# Predictions of a model fitted to DFT for possibly hypothetical materials (not simulated directly)

Zn2Ge2As3P (C2) / ML-r²SCAN+rVV10 / mean κ_lat at 300 K with no phonon–isotope scattering (r2SCAN phonon BTE) 21.3 W/(m·K)
Rh(110)/monolayer MoS2 / ML-r²SCAN+rVV10 / unrelaxed work of adhesion 1.90 J m-2
Cs2SrH4 (I4/mmm) / ML-r²SCAN / effective mass of holes 1.32 mₑ
melt-quenched amorphous Se49Ga21Si17S13 / an ML model of a learned potential / volumetric mass density 3.61 g/cc
SeIr3Si7 (R-3c) / ML-r²SCAN / shear modulus 76 GPa
Sr4Sm4Ga3AlO16 (P-1) / ML-r²SCAN+U / compression modulus 149 GPa
Sr2Mn3InGe4 (P-4m2) / ML-r²SCAN / compression modulus 60 GPa
amorphous Al76Si14Hf10 oxynitride with 25% N / ML-r²SCAN+rVV10 (remark: a learned potential made the glass) / formation energy -2.72 eV atom⁻¹
fcc Au(111) on an orthorhombic Ba2ZnAs2(010) substrate / ML-r²SCAN+rVV10 with HSE06 band edges (remark: this method failed a lab check) / Schottky barrier height for electrons 0.60 eV
amorphous SiO2/HfO2 stack with a layer of silver oxide / ML-r²SCAN (remark: a learned potential made the glass; this method failed a lab check; the HfO2 is largely crystalline) / threshold voltage shift -0.945 V
Cs2Ca7AlH7O7F13 (Cm) / ML-HSE / predicted band gap Eg 4.90 eV
Na2Hf(BO3)2 (R-3) / ML-r²SCAN / static relative permittivity 9.4
melt-quenched amorphous Al2O3–Li2O (68 mol% Al2O3, 32 mol% Li2O) / ML-r²SCAN+rVV10 (remark: a learned potential made the glass) / volumetric mass density 2.74 g/cc
amorphous Hf60Ba27Sc13 oxynitride with 34% N / ML-r²SCAN (remark: a learned potential made the glass) / DC dielectric constant 18.3
amorphous SiO2/HfO2 gate stack with 75% Y–25% Rb oxide dipole layer / ML-r²SCAN (remark: a learned potential made the glass; this method failed a lab check; the HfO2 is largely crystalline) / threshold voltage shift -0.868 V
hexagonal Mg(0001) deposited on fcc Cu(110), fit 3 / ML-r²SCAN+rVV10 (remark: this method failed a lab check) / work of separation (WoS) 2.38 J m-2